Neural-network predictions for possibly hypothetical materials (not simulated directly):

ML-r2SCAN+D3 predicts that amorphous Sc17Sb22Se61 (remark: a learned potential made the glass) has an estimated gap without tail states of 1.68 eV. ML-r2SCAN+D3 predicts that amorphous Ge39As18Se43 (remark: a learned potential made the glass) has an estimated gap without tail states of 1.39 eV. ML-HSE06 gives amorphous Na52Si11Te29Se8 (at.%) (remark: a learned potential made the glass) an estimated gap without tail states of 2.46 eV. ML-HSE06 predicts that amorphous Al60Si40 oxynitride with 8% N (remark: a learned potential made the glass) has an estimated gap with tail states of 4.83 eV. ML-HSE06 gives amorphous Al49As36Y15 oxynitride with 20% N (remark: a learned potential made the glass) an estimated gap with tail states of 4.03 eV. ML-HSE06 gives amorphous S25Se75 (remark: a learned potential made the glass) an estimated gap without tail states of 2.44 eV. ML-HSE06 gives amorphous Si12As9Se79 (at.%) (remark: a learned potential made the glass) an estimated gap without tail states of 2.39 eV. ML-HSE06 gives amorphous Sb26Ge27S47 (remark: a learned potential made the glass) an estimated gap without tail states of 1.86 eV. ML-HSE06 predicts that amorphous Ge40Ta16Sb10S34 (remark: a learned potential made the glass) has an estimated gap without tail states of 1.82 eV. ML-r2SCAN gives amorphous (Sc2O3)0.227(SiO2)0.438(Y2O3)0.211(Al2O3)0.125 (remark: a learned potential made the glass) an estimated gap with tail states of 4.38 eV. ML-HSE06 gives amorphous La0.42Si0.37Ti0.21O0.99N0.533 (remark: a learned potential made the glass) an estimated gap with tail states of 3.54 eV. ML-r2SCAN+D3 gives amorphous Ge29Si29S42 (remark: a learned potential made the glass) an estimated gap without tail states of 1.68 eV. ML-r2SCAN+D3 gives amorphous As40Ge11Se35Sb14 (remark: a learned potential made the glass) an estimated gap without tail states of 1.40 eV. ML-HSE06 predicts that amorphous Si0.93Ti0.07O1.455N0.364 (remark: a learned potential made the glass) has an estimated gap with tail states of 3.50 eV. ML-r2SCAN predicts that amorphous Si0.86Y0.11Ti0.03O1.391N0.37 (remark: a learned potential made the glass) has an estimated gap with tail states of 2.84 eV. ML-HSE06 predicts that amorphous Ge26Se74 (at.%) (remark: a learned potential made the glass) has an estimated gap without tail states of 2.39 eV. ML-r2SCAN+D3 gives amorphous Ge15Si12S50O23 (at.%) (remark: a learned potential made the glass) an estimated gap without tail states of 2.77 eV. ML-r2SCAN predicts that amorphous (TeO2)0.817(Al2O3)0.148(Ta2O5)0.036 (remark: a learned potential made the glass) has an estimated gap with tail states of 2.56 eV. ML-HSE06 gives amorphous Si57As25Se18 (at.%) (remark: a learned potential made the glass) an estimated gap without tail states of 2.02 eV. ML-r2SCAN gives amorphous Si51La37Ta12 oxide (remark: a learned potential made the glass) an estimated gap with tail states of 4.34 eV. ML-r2SCAN+D3 predicts that amorphous Ge26Sb7Se67 (at.%) (remark: a learned potential made the glass) has an estimated gap without tail states of 1.73 eV. ML-HSE06 predicts that amorphous (SiO2)0.473(MgO)0.429(Al2O3)0.099 (remark: a learned potential made the glass) has an estimated gap with tail states of 5.35 eV. ML-r2SCAN gives amorphous In oxynitride with 20% N (remark: a learned potential made the glass) an estimated gap with tail states of 1.93 eV. ML-r2SCAN+D3 gives amorphous Si8Sb15Te40S37 (at.%) (remark: a learned potential made the glass) an estimated gap without tail states of 1.22 eV.